Estimates, from a fitted model

For each compound: ML-estimated thermal conductivity [W/(m K)]; ML-estimated Debye temperature [K]
Nb0.5355Re0.2295B2, 35.6, 730
AgCsI2, 0.262, 99
ordered Cd0.25Hg0.75Br2, 0.427, 110
LiYS2, 3.29, 350
Cs0.7Rb0.3Ag2I3, 0.134, 92
Be0.09Zn0.91Se, 5.6, 280
K2RuTeO6, 3.45, 410
Ti0.8Na0.2P0.97O0.23, 3.52, 370
CaFe4P12, 9.2, 690
Ca2CuAs, 2.49, 310
Zr0.8Ti0.2CoSb, 11.6, 390
MgNb2In2PdS10, 1.58, 270
B3Be3Ca3F4NaO9, 2.55, 550
monoclinic Dy2Lu2Tm2Si6O21 (C2/m), 4.20, 480
La6CoSn3Ge2S17, 0.84, 260
Nd3Ag3MoSeS7, 0.62, 250
Mg0.9Mo0.1WO4, 4.06, 460
BaMg2As2 (P-3m1), 4.95, 320
Na3Ag3Mo2O7, 1.84, 280
DySn2Se4, 0.66, 200
RbLu(WO4)2, 2.71, 290
FeSn2Cl10, 0.91, 160
CaGaF5, 3.41, 400
Sm3Fe5O12, 4.81, 500
Ge3NiP4, 8.5, 440
BeAl1.97Cr0.03O4, 26.8, 1000
InCl3, 1.69, 170
CsErS3Zn, 1.26, 220
Cu3BiSe4, 4.34, 200
triclinic AlTlW2Se6 (P-1), 1.45, 180
Cd0.13Fe0.87Se, 1.84, 210
As3Ni3Sb4, 29.1, 280